Predictions of a model fitted to DFT for real and hypothetical materials (not simulated directly)

## amorphous Nb22Fe78
ML-r2SCAN+rVV10 results
remark: a learned potential made the glass
energy of formation ΔE_f: 0.12 eV per atom

## Ti5Mg4N3 (R-3m)
ML-DFT-PBEsol results
electron-phonon resistivity at 300 K: 23.0 uOhm cm

## B6Ba6CaO18Sn (R-3, No. 148)
ML-DFT-r2SCAN results
mean linear CTE at 300 K: 11.2 ppm/°C

## At2Br4Cs2Re (C2/m, No. 12)
ML-r2SCAN+rVV10 results
CBM effective mass: 5.0 m_0

## LiBr(100) [Fm-3m] grown on RuAs2(010) [Pnnm]
ML-r2SCAN+rVV10 with HSE06 band edges results
hole barrier from LiBr into RuAs2: -1.87 eV

## Re(0001) coating on C(110) (diamond structure)
ML-r2SCAN+rVV10 with HSE06 band edges results
φ_Bn: 4.21 eV

## amorphous Hf0.8Ge0.2O1.2 on 4H-SiC
ML-r2SCAN with hybrid band edges results
remark: a learned potential made the glass; this method failed a lab check
electron injection barrier: 0.48 eV

## a-Zn0.6Ga0.2Si0.1In0.1O1.25
ML-r2SCAN+rVV10 results
remark: a learned potential made the glass
Young's modulus: 93 GPa

## ordered GaSb0.25As0.75 (P-43m, No. 215), As-site O, optimal growth conditions for forming the defect
ML-r2SCAN+rVV10 with HSE06 band edges results
remark: further charges may be stable
formation energy with the Fermi level at midgap: 2.35 eV

## BaCe2Mn2Sb4 (I-42d)
ML-DFT-r2SCAN results
predicted E_gap: 0.06 eV

## Ti2TlPu3O12 (C2/m)
ML-DFT-r2SCAN results
CBM effective mass: 5.0 m_0

## Ca0.5Pb0.5HfO3/LaAl0.5Y0.5O3 on SrTiO3(001)
an ML model of a dielectric-dependent hybrid + spin-orbit coupling results
remark: this method failed a lab check
electron barrier from Ca0.5Pb0.5HfO3 into LaAl0.5Y0.5O3: 1.34 eV

## Ga2STe2 (R3m, No. 160)
ML-r2SCAN+rVV10 results
bulk modulus B: 30.3 GPa

## HfRhTi2 (Immm, No. 71)
ML-DFT-r2SCAN results
predicted E_gap: 0.00 eV

## B2RhSc3 (P6_3/mmc, No. 194), (0001)-oriented surface
ML-DFT-r2SCAN results
E_surf: 1.37 J m-2

## Ge (I41/amd), dilute Se solute
ML-DFT-r2SCAN results
E_sol relative to the pure solute element: 0.21 eV